Estimated by a model fitted to DFT

{"compound": "c-Si", "system": "nearest-neighbor P_Si–Sr_Si pair", "method": "surrogate DFT-HSE06", "binding energy of the complex for (P_Si–Sr_Si)⁰ from P_Si⁺ + Sr_Si⁻ (isolated defects minus complex) [eV]": 1.31}
{"compound": "wurtzite GaN", "system": "nearest-neighbor Li_Ga–Te_N pair", "method": "ML-estimated DFT-HSE06", "binding energy of the complex for (Li_Ga–Te_N)⁰ from Li_Ga⁻ + Te_N⁺ (isolated defects minus complex) [eV]": 2.51}
{"compound": "ferroelectric orthorhombic HfO₂", "system": "nearest-neighbor P_Hf–Ti_Hf pair", "method": "ML-DFT-HSE06", "binding energy of the complex for neutral defects (isolated defects minus complex) [eV]": 1.18}
{"compound": "c-BN", "system": "nearest-neighbor Nb_B–V_N pair", "method": "ML-estimated DFT-HSE06", "binding energy of the complex for EF = Ev + Eg/2 (isolated defects minus complex) [eV]": 2.95}
{"compound": "3C-SiC", "space_group": "F-43m", "system": "Cu on C's site next to Ge on Si's site", "method": "ML-predicted DFT-HSE06", "binding energy of the complex for (Cu_C–Ge_Si)²⁺ from Cu_C²⁺ + Ge_Si⁰ (isolated defects minus complex) [eV]": 0.18}
{"compound": "hexagonal La₂O₃", "space_group": "P3̄m1, #164", "system": "nearest-neighbor N_O–Si_La pair", "method": "surrogate DFT-HSE06", "binding energy of the complex for EF = Ev + Eg/2 (isolated defects minus complex) [eV]": 0.58}
{"compound": "zinc-blende GaAs", "space_group": "F-43m", "system": "Ta on Ga's site next to interstitial Cu", "method": "surrogate DFT-HSE06", "binding energy of the complex for (Ta_Ga–Cuᵢ)⁻ from Ta_Ga⁰ + Cuᵢ⁻ (isolated defects minus complex) [eV]": 0.54}
{"compound": "quartz (SiO₂)", "space_group": "P3₂21, #154", "system": "nearest-neighbor Ca_Si–P_Si pair", "method": "ML-DFT-HSE06", "binding energy of the complex for (Ca_Si–P_Si)²⁺ from Ca_Si⁺ + P_Si⁺ (isolated defects minus complex) [eV]": 0.4}